Crystal & Space group & System & Functional & Formation energy of a pair of neighbouring anti-site defects [eV] \\
\hline
ScSiBO$_5$ & P2$_1$/c & pair of Sc_Si and Si_Sc antisite defects, charge: 0 & ML-r2SCAN meta-GGA & 3.84 \\
WC-type RuB & - & pair of B_Ru and Ru_B antisite defects, charge: 0 & ML-r2SCAN meta-GGA & 9.83 \\
Sb8S3 & P21/m & S and Sb on each other's sites, charge: 0 & ML-r2SCAN meta-GGA & 1.11 \\
Fe2W3O12 & Pc & Fe and W on each other's sites, charge: 0 & ML-r2SCAN+U & 2.42 \\
GaAs & F$\bar{4}$3m & pair of Ga_As and As_Ga antisite defects, charge: 0 & ML-r2SCAN meta-GGA & 2.27 \\
Ru$_4$Y$_3$Si$_{12}$ & Cmce & pair of Ru_Si and Si_Ru antisite defects, charge: 0 & ML-r2SCAN meta-GGA & 2.52 \\
BaCu$_2$O$_4$ & I4$_1$/a & pair of Cu_Ba and Ba_Cu antisite defects, charge: 0 & ML-r2SCAN meta-GGA & 5.18 \\
PdAg$_2$Ca$_4$Ba$_2$Se$_3$ & R$\bar{3}$m & pair of Ba_Se and Se_Ba antisite defects, charge: 0 & ML-r2SCAN+rVV10 & 5.16 \\
NbTa$_2$C & P6$_3$/mmc & pair of Nb_Ta and Ta_Nb antisite defects, charge: 0 & ML-r2SCAN meta-GGA & 0.07 \\
IrTe$_2$ & P6$_3$/mmc & pair of Te_Ir and Ir_Te antisite defects, charge: 0 & ML-r2SCAN meta-GGA & 3.13 \\
IrTi$_7$ & Fm$\bar{3}$m & pair of Ir_Ti and Ti_Ir antisite defects, charge: 0 & ML-r2SCAN meta-GGA & 0.49 \\
Sn$_7$ZnV$_4$ & R$\bar{3}$c & V–Sn exchange defect, charge: 0 & ML-r2SCAN meta-GGA & 2.05 \\
TiAl13V5Re3 & R3m & Al and Re on each other's sites, charge: 0 & ML-r2SCAN meta-GGA & 1.19 \\
Hf$_2$Ba$_3$O$_7$ & I4/mmm & pair of Ba_Hf and Hf_Ba antisite defects, charge: 0 & ML-r2SCAN meta-GGA & 6.18 \\
SnFe & P6/mmm & pair of Fe_Sn and Sn_Fe antisite defects, charge: 0 & ML-r2SCAN meta-GGA & 2.62 \\
FeMnAs & P4/nmm & pair of Fe_Mn and Mn_Fe antisite defects, charge: 0 & ML-r2SCAN meta-GGA & 0.63 \\
Ga$_2$CuSe$_3$ & P$\bar{4}$m2 & pair of Cu_Ga and Ga_Cu antisite defects, charge: 0 & ML-r2SCAN meta-GGA & 0.30 \\
Zr$_2$ZnLa$_6$ & P$\bar{6}$2m & pair of Zr_Zn and Zn_Zr antisite defects, charge: 0 & ML-r2SCAN+rVV10 & 0.54 \\
BaCaTi2O6 & P4/mmm & single Ba ↔ Ca site swap, charge: 0 & ML-r2SCAN meta-GGA & 0.09 \\
Au$_2$CoZr$_6$ & P$\bar{6}$2m & pair of Au_Zr and Zr_Au antisite defects, charge: 0 & ML-r2SCAN meta-GGA & 1.28 \\
SnZnAs$_2$ & I$\bar{4}$2d & pair of Sn_Zn and Zn_Sn antisite defects, charge: 0 & ML-r2SCAN+rVV10 & 0.69 \\
GaCa$_3$ & Pmmn & pair of Ga_Ca and Ca_Ga antisite defects, charge: 0 & ML-r2SCAN meta-GGA & 2.09 \\
In$_2$Sr & Imma & pair of In_Sr and Sr_In antisite defects, charge: 0 & ML-r2SCAN meta-GGA & 2.60 \\
Ag2Cu2O3 & I41/amd & Ag and Cu on each other's sites, charge: 0 & ML-r2SCAN meta-GGA & 0.95 \\